Surrogate-model predictions

| Compound | Space group | System | Functional | Remark | Result |
|---|---|---|---|---|---|
| monoclinic ZrO2 | - | Ge_Zr-Sn_Zr complex | estimated HSE06 | - | binding energy (positive if they attract) (Ge_Zr(-2) + Sn_Zr(-2) → Ge_Zr–Sn_Zr(-4)) -0.37 eV |
| 4H-SiC | - | nearest-neighbour configuration of an extra O atom between lattice sites and Cd substituting for Si | ML-estimated HSE06 | - | neutral-state association energy 1.2 eV |
| ZB GaAs | - | nearest-neighbour configuration of an interstitial F atom and Se substituting for As | ML-predicted HSE06 | - | binding energy with pair and constituents neutral 1.7 eV |
| Al2O3 | R-3c | Ga migration by the interstitial mechanism, corundum, charge -1 | ML-predicted HSE06 | - | migration barrier 1.6 eV |
| monoclinic HfO2 | - | nearest-neighbour configuration of Mg occupying one Hf site and one Lu atom in place of a host Hf atom | ML-estimated HSE06 | - | defect-pair binding energy for Lu_Hf(-1) + Mg_Hf(0) → Lu_Hf–Mg_Hf(-1) 0.4 eV |
| InP | F-43m | 0 state of Hf on interstitial sites, zinc-blende | ML-estimated r2SCAN | - | activation energy for migration 1.33 eV |
| Si-I | - | single B atom replacing Si directly beside substitutional As on the Si site | ML-estimated HSE06 | - | pair binding energy at total charge 0 0.37 eV |
| rutile GeO2 | - | Ag_Ge-Cu_Ge complex | surrogate HSE06 | shallow levels aren't counted | +1/0 transition level relative to the CBM (downward) 3.44 eV |
| beta-Ga2O3 | C2/m | Ti on Ga's site next to interstitial vanadium (V, which isn't a vacancy) | estimated hybrid DFT (HSE06) | - | binding energy (positive if they attract) (between neutral defects) 0.27 eV |
| GaP | F-43m | +2 state of diffusing Mo interstitials, zinc-blende | ML-r2SCAN | - | hopping barrier for long-range diffusion 1.33 eV |
| wurtzite ZnO | - | nearest-neighbour pair of Al on the Zn sublattice and C occupying one O site | surrogate HSE06 | - | binding energy (positive if they attract) (between neutral defects) 1.22 eV |
| rhombohedral perovskite LaAlO3 | - | Mo atom occupying an Al site beside Ga on the La site | ML-estimated HSE06 | - | binding energy of the -3 complex 0.49 eV |